{"compound": "NbSi2–GaN(0001) interface", "method": "ML-r²SCAN with HSE06 band edges", "remark": "this method failed a lab check", "n-SBH [eV]": 0.83}
{"compound": "YIr–Si(001) interface", "method": "ML-r²SCAN with HSE06 band edges", "remark": "this method failed a lab check", "n-SBH [eV]": 0.22}
{"compound": "YSn3–diamond(001) interface", "method": "ML-r²SCAN with HSE06 band edges", "remark": "this method failed a lab check", "n-SBH [eV]": 4.45}
{"compound": "C49-TiSi2–ZnO(0001) interface", "method": "ML-r²SCAN with HSE06 band edges", "remark": "this method failed a lab check", "n-SBH [eV]": -0.78}
{"compound": "MoNi4–diamond(001) interface", "method": "ML-r²SCAN with HSE06 band edges", "remark": "this method failed a lab check", "n-SBH [eV]": 4.38}
{"compound": "Zr5Pb3–SiGe(110) interface", "method": "ML-r²SCAN with HSE06 band edges", "remark": "this method failed a lab check", "n-SBH [eV]": 0.56}
{"compound": "PdAs2 on Ga2AsSb(001)", "method": "ML-r²SCAN with HSE06 band edges", "remark": "this method failed a lab check", "n-SBH [eV]": 0.31}
{"compound": "MgRh on GaN(000-1)", "method": "ML-r²SCAN with HSE06 band edges", "remark": "this method failed a lab check", "n-SBH [eV]": 1.47}